Surrogate-model predictions

compound	method	remark	result
Fm-3m Co (110) on a P6₄22 TaSi₂ (10-11) substrate	ML-estimated r2SCAN+rVV10	-	separation work 4.95 J m⁻²
P4/mbm Nb₃Si₂ (100) on a P2₁/m TaSe₃ (001) substrate	ML-estimated r2SCAN+rVV10	-	separation work 2.77 J m⁻²
R-3c Ni₃C (11-23) on a P4/nmm HfSiS (001) substrate	ML-estimated r2SCAN+rVV10	-	separation work 1.72 J m⁻²
P-6m2 ZrTe (10-11) on a Pnma PdSi (101) substrate	ML-estimated r2SCAN+rVV10	-	separation work 2.3 J m⁻²
I4/mmm WSi2(001) on Pbcn W2C(111)	ML-estimated r2SCAN+rVV10	-	separation work 4.26 J m⁻²
Fd-3m LuRh₂ (100) on a Pm-3m ErMg (110) substrate	ML-estimated r2SCAN+rVV10	-	separation work 3.43 J m⁻²
P2₁/c Ag₂SiS₃ (001) on a F-43m ScPtSb (100) substrate	ML-estimated r2SCAN+rVV10	-	separation work 1.41 J m⁻²
Pm-3m HfRu (110) on a Fm-3m Au (111) substrate	ML-estimated r2SCAN+rVV10	-	separation work 3.43 J m⁻²
Fm-3m Pd (100) on a Pm-3m LaPd₃ (100) substrate	ML-estimated r2SCAN+rVV10	-	separation work 3.55 J m⁻²
Pnma Co₂Si (100) on a P4/mmm K₂PtCl₄ (001) substrate	ML-estimated r2SCAN+rVV10	this method failed a lab check: work of separation	separation work 1.02 J m⁻²
P6/mmm ZrB₂ (10-11) on a P-3m1 Mg₃Sb₂ (01-11) substrate	ML-estimated r2SCAN+rVV10	this method failed a lab check: work of separation	separation work 1.3 J m⁻²
Ni(111) on Nb2C(01−11) (anti-CdI2 structure)	ML-estimated r2SCAN+rVV10	this method has passed no lab check, and failed one on pairs that react	ideal work of separation (W_sep) 4.02 J m⁻²
Im-3m Mo (111) on a Cmc2₁ WP₂ (111) substrate	ML-estimated r2SCAN+rVV10	-	separation work 4.04 J m⁻²
Fd-3m LiGa (110) on a R32 Ni₃Se₂ (01-12) substrate	ML-estimated r2SCAN+rVV10	-	separation work 1.66 J m⁻²
Pmmn CuTe (001) on a P6₃/mmc Lu (10-11) substrate	ML-estimated r2SCAN+rVV10	-	separation work 2.26 J m⁻²
Pnma Pt₃Ge₂ (100) on a Fm-3m LiI (110) substrate	ML-estimated r2SCAN+rVV10	this method failed a lab check: work of separation	separation work 0.92 J m⁻²
Pm-3m MgPd (110) on a Pmmn Cu₃Sn (001) substrate	ML-estimated r2SCAN+rVV10	-	separation work 2.19 J m⁻²
P6₃/mmc Sr (0001) on a P6₃/m Nb₃Te₄ (10-10) substrate	ML-estimated r2SCAN+rVV10	-	separation work 1.25 J m⁻²
P4/mmm NbIr (101) on a Pm-3m VTc (110) substrate	ML-estimated r2SCAN+rVV10	-	separation work 5.42 J m⁻²
P2₁/c Ca₃WO₆ (001) on a R-3m NaErS₂ (10-14) substrate	ML-estimated r2SCAN+rVV10	-	separation work 1.36 J m⁻²
P6/mmm TaB₂ (10-12) on a Fm-3m CoSi₂ (110) substrate	ML-estimated r2SCAN+rVV10	-	separation work 3.55 J m⁻²
P4/nmm ZrSiSe (001) on a Pnma Ni₂Si (100) substrate	ML-estimated r2SCAN+rVV10	-	separation work 1.39 J m⁻²
P6/mmm HfB₂ (0001) on a Pca2₁ CoAsS (010) substrate	ML-estimated r2SCAN+rVV10	this method failed a lab check: work of separation	separation work 3.73 J m⁻²
I4/mmm NbGa₃ (101) on an I4/mcm Zr₂Ni (211) substrate	ML-estimated r2SCAN+rVV10	-	separation work 3.6 J m⁻²